Surrogate-model predictions

| formula | theory | remark | work of separation [J/m²] |
|---|---|---|---|
| WC(10-10)/monoclinic Al<sub>2</sub>O<sub>3</sub>(100) interface | ML-predicted r2SCAN+rVV10 | this method failed a lab check: work of separation | 0.96 |
| HoMg(100)/MoC(10-10) interface | ML-predicted r2SCAN+rVV10 | - | 3.92 |
| Au(100)/AgInO<sub>2</sub>(01-12) interface | ML-predicted r2SCAN+rVV10 | this method failed a lab check: work of separation | 1.26 |
| FeCo(110)/Mg(10-11) interface | ML-predicted r2SCAN+rVV10 | - | 2.76 |
| Ta<sub>2</sub>O<sub>5</sub>(110)–Ca(001) interface | ML-predicted r2SCAN+rVV10 | this method failed a lab check: a work of adhesion's change between two substrates | 1.84 |
| Fddd TiSi2(001) on C2/c Nb2O5(100) | ML-predicted r2SCAN+rVV10 | this method failed a lab check: work of separation | 1.64 |
| TiSi<sub>2</sub>(010) (Cmcm)/TlCl(110) interface | ML-predicted r2SCAN+rVV10 | this method failed a lab check: work of separation | 1.02 |
| MoN(10-10)/PaAs<sub>2</sub>(001) interface | ML-predicted r2SCAN+rVV10 | - | 2.1 |
| Cr(111)/Hf<sub>2</sub>Te(001) interface | ML-predicted r2SCAN+rVV10 | - | 1.79 |
| WSe<sub>2</sub>(0001)/LaNbO<sub>4</sub>(110) interface | ML-predicted r2SCAN+rVV10 | - | 0.39 |
| R-3 ZnPtF6(01-12) on Pnma GdScO3(110) | ML-predicted r2SCAN+rVV10 | - | 1.5 |
| Cmcm HfGe2(021) on Pnma SrNbO3(100) | ML-predicted r2SCAN+rVV10 | - | 1.99 |